Properties predicted by machine learning (not first-principles results).

crystal & space group & system & theory & remark & result \\
\hline
melt-quenched amorphous Si$_{50}$C$_{43}$N$_7$ (2.321 g/cm3) & - & - & ML-r2SCAN+rVV10 & a learned potential made the glass & ΔE$_f$ 0.19 eV/atom \\
β-K2SO4-type potassium selenate & - & - & ML-DFT (r2SCAN) & - & electron effective mass m* 0.61 m_0 \\
SmScS$_2$ & R-3m & - & ML-DFT (r2SCAN) & - & modulus of rigidity 51 GPa \\
TaSi$_2$/H-terminated diamond(001) & - & - & ML-DFT (r2SCAN) & - & specific interfacial energy 2.47 J m⁻² \\
In2SiS5 & P-1 & (012) surface & ML-r2SCAN+rVV10 & - & γ$_{surf}$ 0.40 J m⁻² \\
Ti5OsNb18O36 & P3 & (41-50) surface, from the bulk band edges & ML-r2SCAN+U & - & E$_{vac}$ − E$_{VBM}$ 4.15 eV \\
Fe3Pd4Si & I4/mmm & (211) surface & ML-DFT (r2SCAN) & - & γ$_{surf}$ 1.70 J m⁻² \\
aluminum (Al) & - & dilute Ta dopant & ML-DFT (r2SCAN) & - & solution enthalpy referenced to the pure solute element -0.74 eV \\
CdTe/Hg$_{0.0625}$Cd$_{0.4375}$Mg$_{0.5}$Te heterostructure grown on InSb(110) & - & - & ML-HSE06 + spin-orbit coupling & this method failed a lab check & ΔE$_c$ (second layer relative to the first layer) 0.36 eV \\
NiRh$_2$SnO$_6$ & R3 & - & ML-r2SCAN+U & without LO-TO splitting & highest Γ-point phonon frequency 645 cm^-1 \\
LaRh2Cs2 & P21/m & (31-1) surface & ML-DFT (r2SCAN) & - & γ$_{surf}$ 0.22 J m⁻² \\
bilayer Mg2NbAs2 & - & - & ML-r2SCAN+rVV10 & this method failed a lab check & interfacial work of separation 0.372 J m⁻² \\
β-Al$_{0.5}$In$_{0.5}$GaO$_3$/β-Al$_{1.25}$Ga$_{0.75}$O$_3$ heterostructure grown on β-Al$_{0.25}$Ga$_{1.75}$O$_3$(−201) & - & - & an ML model of a dielectric-dependent hybrid + spin-orbit coupling & this method failed a lab check & ΔE$_c$ (second layer relative to the first layer) 0.99 eV \\
melt-quenched amorphous Zr$_{50}$Se$_{50}$ & - & - & ML-DFT (r2SCAN) & a learned potential made the glass & static dielectric constant 18.8 \\
SrNa$_2$Cl$_8$ & I422 & - & ML-DFT (r2SCAN) & - & modulus of rigidity 7.0 GPa \\
Li4MoO5 & P-1 & (001) surface & ML-DFT (r2SCAN) & - & E$_{vac}$ − E$_{VBM}$ 5.73 eV \\
Na2LiTl3F12 & P-1 & - & ML-DFT (r2SCAN) & - & electron effective mass m* 0.66 m_0 \\
CaZn12Ga2PtF3 & Cm & - & ML-DFT (PBEsol) & - & bulk resistivity at room temperature 28.2 micro-ohm cm \\
bcc tantalum & - & dilute Se dopant & ML-DFT (r2SCAN) & - & solution enthalpy referenced to the pure solute element 0.08 eV \\
C$_4$H$_4$Br$_2$CuN$_8$O$_6$ & P2$_1$/c & - & ML-r2SCAN+rVV10 & - & electron effective mass m* 22.3 m_0 \\
AlHf$_4$N$_5$ & P3m1 & neutral vacant N site (Va$_{\mathrm{N}}$), N-rich limit & ML-DFT (r2SCAN) & - & energy of formation 3.29 eV \\
(310) Cu$_4$HfTe$_4$ surface & P-43m & - & ML-r2SCAN+rVV10 & - & γ$_{surf}$ 0.65 J m⁻² \\
melt-quenched amorphous Ge$_{28}$As$_{15}$Se$_{57}$ (at.%) & - & - & ML-DFT (r2SCAN) & a learned potential made the glass & static dielectric constant 10.7 \\
Tl$_4$MgCl$_6$ & Im-3m & - & ML-r2SCAN+rVV10 & - & electron effective mass m* 0.53 m_0 \\
NbVF$_{10}$ & Pbcm & - & ML-r2SCAN+U+rVV10 & - & electron effective mass m* 26.2 m_0 \\
lithium amide (LiNH$_2$) & I-4 & - & ML-DFT (r2SCAN) & - & m$_h$* 3.4 m_0 \\
R-3 La4Ti3O12(0001) on Cm ScAl3N4(010) [wurtzite (11-20)] & - & - & ML-r2SCAN+rVV10 with HSE06 band edges & - & ΔE$_v$ (film relative to the substrate) -1.64 eV \\
amorphous SiO2/HfO2 with an oxide layer of 75% Y and 25% B & - & - & ML-DFT (r2SCAN) & a learned potential made the glass; this method failed a lab check; the HfO2 is largely crystalline & threshold-voltage change (ΔV$_{TH}$) -0.312 V \\
ordered SrSe$_{0.25}$S$_{0.75}$ & Pm-3m & - & ML-DFT (r2SCAN) & - & isotopically pure average lattice thermal conductivity at 300 K (r2SCAN, BTE) 9.1 W/(m K) \\
NdNi9Si2 & I41/amd & - & ML-DFT (r2SCAN) & 4f levels left out & predicted electronic band gap 0.00 eV \\
ScSiTe$_3$ & P-31m & As at the Te position (As$_{\mathrm{Te}}$) & ML-hybrid DFT (HSE06) & further charges may be stable & trap level E$_t$ − E$_v$ (−1/0) 0.20 eV \\
melt-quenched amorphous Ga$_2$O$_3$-In$_2$O$_3$-ZnO (molar ratio 85.4:8.7:5.8) & - & - & ML-r2SCAN+rVV10 & a learned potential made the glass & ΔE$_f$ -1.97 eV/atom \\